Machine-learning estimates for materials that may not exist (not calculations)

Task: estimate the ML-DFT (r2SCAN) result for magnesium platinum rhodium oxide (MgPt2RhO6) [Cmmm, orthorhombic].
Answer: shear modulus 77 GPa

Q: What does ML-r2SCAN with HSE06 band edges give for the YPd3–CdTe(001) interface (remark: this method failed a lab check)?
A: The n-type Schottky barrier height is 0.21 eV.

Q: What does ML-hybrid DFT (HSE06) give for CuIn3Sb2Se2 [P-4m2]?
A: The predicted energy gap is 0.17 eV.

Task: estimate the ML-r2SCAN with HSE06 band edges result for the Nb3Ir–InAlP2(001) interface (remark: this method failed a lab check).
Answer: n-type Schottky barrier height 0.99 eV